Calculated results with some random noise added

1. quartz (O₂Si) [P3₂21], pair made of interstitial potassium and a magnesium-on-silicon substitution: approximate hybrid DFT (HSE06) (remark: the host may rearrange around Mg_Si–K_i(+1); Mg_Si–K_i(+1) may not be converged; the host may rearrange around Mg_Si(0)) pairing energy (isolated defects minus complex) for (Mg_Si-Kᵢ)• from Mg_Si× + Kᵢ• 2.08 eV
2. rutile O₂Ti [P4₂/mnm], pair made of a missing titanium atom and a fluorine-on-oxygen substitution: approximate hybrid DFT (HSE06) (remark: sensitive to the host's soft mode; F_O–v_Ti can rearrange into a lower defect) pairing energy (isolated defects minus complex) for (F_O-V_Ti)′′′ from F_O• + V_Ti′′′′ 0.13 eV
3. zircon-type HfO₄Si, pair made of an yttrium-on-hafnium substitution and a fluorine-on-oxygen substitution: approximate hybrid DFT (HSE06) pairing energy (isolated defects minus complex) for (F_O-Y_Hf)• from F_O• + Y_Hf× 0.45 eV
4. alpha-Ge, pair made of interstitial oxygen and substitutional boron: approximate hybrid DFT (HSE06) pairing energy (isolated defects minus complex) for neutral pair from neutral constituents 0.8 eV
5. diamond cubic Si [Fd-3m], Al on Si's site next to S on Si's site: approximate hybrid DFT (HSE06) pairing energy (isolated defects minus complex) for (Al_Si-S_Si)× from Al_Si′ + S_Si• 1.17 eV
6. 2H-MoS2 [P63/mmc], C on S's site next to Se on S's site: approximate hybrid DFT (HSE06) pairing energy (isolated defects minus complex) for neutral pair from neutral constituents -0.36 eV
7. cubic O₃Y₂ [Ia3̄], pair made of a zirconium-on-yttrium substitution and an aluminum-on-yttrium substitution: approximate hybrid DFT (HSE06) (+2/+1) charge transition level above the VBM 1.03 eV
8. monoclinic HfO₂, pair made of a missing hafnium atom and a niobium-on-hafnium substitution: approximate hybrid DFT (HSE06) (remark: the host may rearrange around Nb_Hf–v_Hf(0); Nb_Hf–v_Hf can rearrange into a lower defect; the host may rearrange around v_Hf(0)) pairing energy (isolated defects minus complex) for neutral pair from neutral constituents 2.03 eV
9. fcc Pt [Fm3̄m], V_Pt-mediated Mo_Pt diffusion: approximate DFT (r2SCAN) barrier to long-range migration in three dimensions 2.96 eV
10. monoclinic O₂Zr [P2₁/c], pair made of interstitial hydrogen and a calcium-on-zirconium substitution: approximate hybrid DFT (HSE06) (remark: the host may rearrange around Ca_Zr–H_i(+1)) (+1/-1) charge transition level above the VBM 1.62 eV
11. wurtzite GaN [P6₃mc], pair made of a nitrogen self-interstitial and an indium-on-gallium substitution: approximate hybrid DFT (HSE06) pairing energy (isolated defects minus complex) for (In_Ga-Nᵢ)•• from In_Ga× + Nᵢ•• 0.24 eV
12. alpha-OSn, pair made of interstitial hydrogen and an yttrium-on-tin substitution: approximate hybrid DFT (HSE06) (remark: at or just beyond a band edge in HSE06) (+2/0) charge transition level above the VBM -0.27 eV